Rough figures, taken from calculations and perturbed at random.

System: a Σ19(331) grain boundary in Rh, second form, with H in hole 2 and O for its tight atom, in a 3-fold cell; functional: approximate r2SCAN; E_seg per defect: about -0.25 eV.
The short answer is that the approximate r2SCAN E_seg per defect for a Σ3(111) GB in Ir with Si segregated to the large-volume substitutional site in a 3-fold supercell is about -0.29 eV.
Based on approximate r2SCAN (VASP, on a learned potential's structure, cutoff ev: 450, mesh ang: 32), the E_seg per defect for the Σ17(530) Cu GB with S_Cu at the tight site is estimated at -0.97 eV.
The approximate r2SCAN (VASP, on a learned potential's structure, cutoff ev: 450, mesh ang: 32, semicore: True) E_seg per defect for the Ru (10-13) grain boundary with substitutional C at the loose site is 0.82 eV.
For the E_seg per defect of a Σ3(111) boundary in molybdenum containing an interstitial carbon impurity at site 1, approximate r2SCAN yields -2.24 eV.
Here the E_seg per defect for the Cu Σ13(510) grain boundary (configuration 2, spacious and tight atomic sites both vacant) is given by approximate r2SCAN as about -1.2 eV.
Next is a Σ17(223) grain boundary in Cu with Si in hole 1 and Si in hole 2 and its roomy atom taken out, where approximate r2SCAN (Ansatz, relaxing) puts the E_seg per defect at -0.24 eV.
The entry for a Σ5(210) iridium grain boundary with phosphorus occupying interstitial position 1 records the approximate r2SCAN E_seg per defect as about -2.0 eV.
[approximate HSE06 (Ansatz, on a learned potential's structure, coarse mesh)] The E_seg per defect for a Σ27(115) CSL boundary in copper with S substituted for the loosely packed Cu atom in the 2-fold cell is about -0.38 eV.
Approximate r2SCAN predicts the E_seg per defect for a Σ = 5 (310) tungsten grain boundary with sulfur segregated to the tight substitutional site to be about -3.3 eV.
